Surrogate-model predictions

Compound & Functional & Remark & W_sep [J/m^2] \\
\hline
NbAs (001) on top of LuS (100) & ML-r2SCAN+rVV10 & - & 2.56 \\
Immm Ti3B4(001) on C2/c Y2SiO5(10-1) & ML-r2SCAN+rVV10 & this method failed a lab check: work of separation & 1.65 \\
ScPd3 (111) on top of RhTe (10-10) & ML-r2SCAN+rVV10 & - & 1.86 \\
Pd (001) on top of Ti2N (111) & ML-r2SCAN+rVV10 & this method has passed no lab check, and failed one on pairs that react & 4.03 \\